Calculated results with some random noise added

wurtzite GaN [P63mc], C on Ga's site next to C on N's site
functional: approximate DFT-HSE06
remark: the host may rearrange around C_Ga–C_N(+4); C_Ga–C_N(+4) may not be converged; the host may rearrange around C_N(+3)
pair binding energy for (C(Ga)-C(N))^{+4} from C(Ga)^{+1} + C(N)^{+3} (positive means attraction): 2.97 eV

aluminium arsenide, O substituting for As adjacent to a missing As atom
functional: approximate DFT-HSE06
remark: the host may rearrange around O_As–v_As(-1); O_As–v_As can rearrange into a lower defect
pair binding energy for (O(As)-v(As))^{-1} from O(As)^{0} + v(As)^{-1} (positive means attraction): 1.09 eV